Surrogate-model predictions

[ML-r2SCAN+rVV10] trigonal Ti3O(10-11) covered by tetragonal MoSi2(101): interfacial work of separation = 4.23 J m⁻²
[ML-r2SCAN+rVV10] film of Sr(001) on diamond-structured C(110) (remark: this method failed its lab check): interfacial work of separation = 2.23 J m⁻²
[ML-r2SCAN+rVV10] P63mc AlN(10-10) on R-3m RbHoO2(0001): interfacial work of separation = 0.43 J m⁻²
[ML-r2SCAN+rVV10] cubic SiC2N4(100) covered by cubic SnTe(100): interfacial work of separation = 0.51 J m⁻²